Estimated by a model fitted to DFT

When substitutional cadmium on the gallium sublattice paired with a fluorine atom at an interstitial site in zinc-blende GaAs is calculated with estimated HSE06 (remark: shallow levels aren't counted), the 0/-2 level relative to the VBM is 0.53 eV. We ran ML-predicted HSE06 on the O_C-Co_i pair in 3C-SiC (space group F-43m) and found that its defect-pair binding energy for O_C(+2) + Co_i(+1) → O_C–Co_i(+3) is -1.15 eV. We ran surrogate HSE06 on the first-neighbour pair formed by the Na-on-Hf substitution and a single Ca atom replacing Hf in baddeleyite-type HfO2 and found that its binding energy for Ca_Hf(0) + Na_Hf(-1) → Ca_Hf–Na_Hf(-1) is 1.14 eV. We ran ML-predicted HSE06 on a single N atom replacing O with substitutional Zr on the Sn site as its nearest neighbour in rutile SnO2 (space group P42/mnm) (remark: shallow levels aren't counted) and found that its ε(+4/+3) measured down from the conduction band edge is 2.03 eV. We ran ML-estimated r2SCAN on Zr_i^+3 in litharge-type SnO and found that its long-range migration barrier is 1.12 eV. We ran surrogate HSE06 on Be on the Zr site paired with Na at a Zr site in monoclinic ZrO2 (remark: shallow levels aren't counted) and found that its ε(-1/-3) − E_V is 1.71 eV. We ran surrogate HSE06 on an extra Cl atom between lattice sites adjacent to the Bi_Si substitutional defect in diamond cubic Si and found that its energy released by the reaction Bi_Si(+1) + Cl_i(+1) → Bi_Si–Cl_i(+2) is -0.37 eV. We ran estimated HSE06 on substitutional Sb on the Al site with the Ge_Al substitutional defect as its nearest neighbour in wurtzite AlN (remark: shallow levels aren't counted) and found that its (+1/-1) level measured from the valence band maximum is 4.42 eV. When Nb_Ga with a neighbouring V_Ga carrying total charge -1 in GaN (wurtzite) is calculated with ML-HSE06, the migration energy is 2.74 eV. We ran surrogate HSE06 on indium replacing a hafnium atom paired with indium replacing a hafnium atom in Hf0.5Zr0.5O2 in hafnia's polar orthorhombic form, with Hf and Zr in alternate (001) planes (remark: shallow levels aren't counted) and found that its energy of the 0/-2 transition above the valence band top is 1.17 eV. When As_O + V_O complex, q = +1 in In2O3 (space group Ia-3) (bixbyite) is calculated with ML-estimated HSE06, the migration barrier is 2.38 eV. When Si on N's site next to interstitial F in cubic BN is calculated with ML-HSE06, the binding energy of the complex formed via Si_N(+1) + F_i(0) → Si_N–F_i(+1) is 3.26 eV. We ran surrogate HSE06 on the Al_Y-K_i complex in C-type Y2O3 and found that its binding energy with pair and constituents neutral is 0.97 eV. When a lithium atom at an interstitial site beside hafnium replacing a lanthanum atom in hexagonal La2O3 is calculated with estimated HSE06, the complex binding energy, Hf_La(-1) + Li_i(-1) → Hf_La–Li_i(-2) is 0.28 eV. We ran ML-HSE06 on the V_Zn defect adjacent to one Li atom in an interstitial position in wurtzite ZnO (space group P63mc) and found that its energy gain upon v_Zn(-2) + Li_i(+1) → v_Zn–Li_i(-1) is 2.51 eV.